{"compound": "V2Mo4O17", "space_group": "Pmna", "method": "ML-r2SCAN", "high-frequency dielectric constant": 5.23}
{"compound": "ordered Hf₀.₅Zr₀.₅NiPb", "space_group": "#216", "system": "temperature: 300", "method": "ML-r2SCAN", "isotopically pure average lattice thermal conductivity at 300 K (r2SCAN, BTE) [W/(m·K)]": 11.6}
{"compound": "GaAs/Ga₀.₃₁₂₅In₀.₆₈₇₅P heterojunction on InP(110)", "method": "ML-HSE06 + SOC", "remark": "this method failed a lab check", "band offset VBM(GaAs) − VBM(In₀.₆₈₇₅Ga₀.₃₁₂₅P) [eV]": 0.48}
{"compound": "WSi₂N₄ monolayer contacted by NiSi₂ (110)", "method": "ML-r2SCAN+rVV10 with HSE06 band edges", "remark": "this method failed a lab check", "Schottky barrier to the conduction band [eV]": 1.58}
{"compound": "a-Ta₀.₇Tm₀.₃O₂.₂ on a GaN substrate", "method": "ML-r2SCAN with hybrid band edges", "remark": "a learned potential made the glass; this method failed a lab check; 4f levels left out", "conduction band discontinuity (Ta₀.₇Tm₀.₃O₂.₂ minus GaN) [eV]": 1.50}
{"compound": "barium zirconium oxide (Ba₃Zr₂O₇)", "space_group": "#42", "method": "ML-r2SCAN", "estimated electronic band gap [eV]": 3.90}
{"compound": "HfIr₃ (100) on a bcc W (110) substrate", "method": "ML-r2SCAN+rVV10", "remark": "this method failed a lab check", "separation work [J/m²]": 6.38}
{"compound": "ZnSb₂As", "space_group": "#160", "method": "ML-r2SCAN+rVV10", "estimated electronic band gap [eV]": 0.00}
{"compound": "non-crystalline Hf₂₁.₁Mg₉La₇.₅O₆₂.₄", "method": "ML-r2SCAN", "remark": "a learned potential made the glass", "εs": 19.1}
{"compound": "LiBr (110) on a TiSi (001) substrate", "method": "ML-r2SCAN+rVV10", "remark": "this method failed a lab check", "separation work [J/m²]": 0.70}
{"compound": "NaSbO3/NaTa0.5Nb0.5O3 on LSAT(001)", "method": "an ML model of a dielectric-dependent hybrid + SOC", "remark": "this method failed a lab check", "band offset CBM(NaTa₀.₅Nb₀.₅O₃) − CBM(NaSbO₃) [eV]": 0.93}
{"compound": "(100)-oriented Ba₂FeSi₂O₇ surface", "space_group": "#113", "system": "from the bulk band edges", "method": "ML-r2SCAN+U", "valence band maximum below the vacuum level [eV]": 4.18}
{"compound": "monolayer α-In2Se3 (tetrahedral In down) on Pb(100)", "method": "ML-r2SCAN+rVV10 with HSE06 band edges", "remark": "this method failed a lab check", "Schottky barrier to the conduction band [eV]": 0.16}
{"compound": "Cu₃Au (111) on top of PbO (001)", "method": "ML-r2SCAN+rVV10 with HSE06 band edges", "Schottky barrier to the conduction band [eV]": 0.78}
{"compound": "FrYF4", "space_group": "Pnma", "system": "(010) surface, from the bulk band edges", "method": "ML-r2SCAN", "valence band maximum below the vacuum level [eV]": 6.90}
{"compound": "yttrium titanium nitride (YTi₄N₅)", "space_group": "#12", "method": "ML-r2SCAN", "ρ(300 K) [μΩ-cm]": 40.3}